These calculated values have been blurred a little, so none is exact.

Using approximate DFT (r2SCAN), we find that the unrelaxed W_sep for HfO2 covered by crystalline Hf3TaC4, interfacial oxygen 2 nm⁻² (remark: a learned potential made the glass) is about 3.6 J/m².
With the approximate DFT (r2SCAN) functional, the unrelaxed W_sep for ZrO2 covered by crystalline Mo3Cd, interfacial oxygen 4.5 nm⁻² (remark: a learned potential made the glass) works out to about 2.90 J/m².
Evaluating the unrelaxed work of adhesion for monolayer WS2 on Ni(111) with approximate r2SCAN+rVV10 gives about 0.81 J/m².
Approximate r2SCAN+rVV10 unrelaxed work of adhesion for monolayer GaSe on Ag(100): about 0.67 J/m².
Property: unrelaxed W_sep; system: ZrO2 covered by Al3Co (remark: a learned potential made the glass); approximate DFT (r2SCAN) value: about 2.36 J/m².
Approximate DFT (r2SCAN) predicts the unrelaxed W_sep for NbV on amorphous Al2O3 (remark: a learned potential made the glass) to be 2.58 J/m².
What does approximate r2SCAN+rVV10 give for the unrelaxed work of adhesion of Cu(111)/1L-α-In2Se3 (octahedral In down)? 1.4 J/m².
